crystal & symmetry & case & theory & remark & transition level above valence band (0/-1) [eV] \\
\hline
GaInAg$_{2}$Te$_{4}$ & I$\bar{4}$, No. 82 & N$_{Te}$ & ML-HSE06 & further charges may be stable & 0.03 \\
Ga$_{2}$ZnSiSb$_{4}$ & I$\bar{4}$2m, No. 121 & V$_{Sb}$ & ML-DD-RSH-CAM & further charges may be stable & 0.43 \\
GaAgSe$_{2}$ & I$\bar{4}$2d, No. 122 & Se$_{Ga}$ & ML-r2SCAN+rVV10 with HSE06 band edges & further charges may be stable & 0.80 \\
Y2O3 & Ia-3 & Mg on Y's site & ML-r²SCAN & further charges may be stable & 1.14 \\
WSe$_{2}$ & R3m, No. 160 & Mg$_{W}$ & ML-r2SCAN+rVV10 with HSE06 band edges & further charges may be stable & 0.35 \\
GaSb & F$\bar{4}$3m, No. 216 & Mg$_{Ga}$ & ML-HSE06 & further charges may be stable & 0.01 \\
ThNI & P4/nmm, No. 129 & Se$_{I}$ & ML-HSE06 & further charges may be stable & 0.85 \\
SrGe & P212121 & Pd on Sr's site & ML-HSE06 & further charges may be stable & 0.20 \\
La2Li2O2TeSe & P4mm & Se vacancy & ML-r2SCAN with HSE06 band edges & further charges may be stable & 2.97 \\
KGeBS4 & P21 & S on B's site & ML-HSE06 & further charges may be stable & 1.53 \\
ordered Ga$_{0.75}$Al$_{0.25}$P & P$\bar{4}$3m, No. 215 & Mg$_{Ga}$ & ML-HSE06 & further charges may be stable & 0.06 \\